# Surrogate-model predictions for real and hypothetical materials

Within ML-r²SCAN+U, orthorhombic Mg₂VO₃ (space group Immm, #71) (at 300 K) is found to have a coherence contribution to lattice thermal conductivity in percent of 0.8.
Ca6La4ZnPd7 (space group Pnma) was studied in ML-r²SCAN, where its Young's modulus equals 45.1 GPa.
Within ML-r²SCAN, orthorhombic La₂Zn (space group Pnma, #62) is found to have a product of resistivity and electron mean free path along the most favourable axis of 29.8 ×10⁻¹⁶ Ω m².
Within ML-r²SCAN shifted to the HSE06 gap, orthorhombic LiGd₉Sb₃Ru₃O₂₉ (space group Cmc2₁, #36) is found to have a η_max of an ideal 0.5 μm thick solar cell (direct transitions only) of 10.1 %.
ScRu6As4 (space group P-6m2) was studied in ML-r²SCAN, where its reflectance at 550 nm equals 52.3 %.
Within ML-r²SCAN+SOC, C8H3BrO4Zn (space group P21/c) is found to have a linear spin-splitting coefficient of the conduction band of 0.0000 eV Å.
Within ML-r²SCAN with HSE06 band edges, Mgᵢ in trigonal Mg₄ZnSe₅ (space group P3m1, #156) (in the growth that favours it most) (remark: further charges may be stable) is found to have a formation energy E_f of the defect with charge +2 for a Fermi level at the top of the valence band of -2.15 eV.
Ba6Mn2In (space group Fmmm) was studied in ML-r²SCAN+rVV10, where its localized surface plasmon resonance quality factor −ε1/ε2 at 633 nm equals 0.32.
Within ML-r²SCAN, titanite-type CaAlTaO₅ (at 300 K) is found to have a frequency at 90% cumulative lattice thermal conductivity of 379 cm^-1.
cubic RbAl (space group Fd-3m, #227) was studied in ML-r²SCAN, where its N(EF) equals 0.197 per eV per atom.
rhombohedral La₄N₃ (space group R-3m, #166) was studied in ML-r²SCAN+rVV10, where its bulk modulus under hydrostatic loading equals 69 GPa.
Within ML-HSE06+SOC, an InₓAl₁₋ₓAs (x = 0.8125)/InₓAl₁₋ₓSb (x = 0.25) heterostructure (substrate: In₀.₁₈₇₅Al₀.₈₁₂₅As(001)) is found to have a predicted energy gap of In₀.₈₁₂₅Al₀.₁₈₇₅As of 0.77 eV.